Machine-learning estimates, not calculations

Formula; Space group; Case; Functional; Remark; Result
ZB GaAs; -; lithium-for-gallium substitution next to an arsenic vacancy; ML-HSE; shallow levels aren't counted; transition level above valence band (+1/-1) 0.47 eV
4H-SiC; P63mc; Ag on Si's site next to interstitial Co; ML-predicted HSE; -; binding energy (positive if they attract) (Ag_Si(-3) + Co_i(+1) → Ag_Si–Co_i(-2)) 2.23 eV
monoclinic HfO2; -; carbon-for-oxygen substitution next to a copper-for-hafnium substitution; estimated HSE; -; binding energy (positive if they attract) (C_O(+4) + Cu_Hf(-2) → C_O–Cu_Hf(+2)) 4.41 eV
2H-WSe2; -; silicon-for-tungsten substitution next to a tungsten vacancy; ML-estimated HSE; -; binding energy (positive if they attract) (Si_W(-2) + v_W(-1) → Si_W–v_W(-3)) 0.06 eV